Ba$_{5}$Ca$_{4}$Y$_{4}$Mn$_{4}$O$_{21}$ [I4/m, tetragonal] was studied in ML-r2SCAN+U, where its hole mass equals 9.4 m_e.
CaLaCdTaO₆ [Pc] was studied in ML-r²SCAN, where its hole mass equals 4.6 m_e.
La$_{2}$Y$_{2}$V$_{2}$O$_{11}$ [P2$_{1}$/c, monoclinic] was studied in ML-r²SCAN, where its hole mass equals 5.7 m_e.
Within ML-r2SCAN+rVV10, BaCa$_{2}$S$_{3}$ [Pm, monoclinic] is found to have a hole mass of 0.93 m_e.